According to ML-r2SCAN on a learned potential's paths, Mg migration by the vacancy mechanism in MgN4 (space group P21/c) (charge: 2, path: the easiest) has a migration barrier of 1.5 eV. According to ML-r2SCAN+rVV10, BL Mg2Ga2Se5 (remark: this method failed a lab check) has an interfacial work of separation of 0.25 J/m^2. According to ML-r2SCAN+rVV10, Si0.93Sc0.04Al0.03O1.965 glass (remark: a learned potential made the glass) has an energy of formation of -3.0 eV/atom. At the ML-r²SCAN level, the (10-10) surface of BaBiSbO6 (space group P-31c) shows an E_vac − E_VBM of 6.2 eV. According to ML-HSE06 with spin–orbit coupling, the In0.25Ga0.75P–AlAs0.75P0.25 heterointerface on GaP(001) (remark: this method failed a lab check) has a conduction-band edge of AlAs0.75P0.25 above that of In0.25Ga0.75P of -0.5 eV. According to ML-r²SCAN, AgScSe2 (space group P2_12_12_1) has an ion-clamped dielectric constant (r²SCAN) of 10. According to ML-HSE, chalcopyrite MgGeAs2(001) (from the bulk band edges) has an E_vac − E_VBM of 5.5 eV. At the ML-HSE06 with spin–orbit coupling level, the GaAs0.0625Sb0.9375–MgS0.5625Te0.4375 heterointerface on InP(110) (remark: this method failed a lab check) shows a conduction-band edge of MgS0.5625Te0.4375 above that of GaAs0.0625Sb0.9375 of 0.4 eV.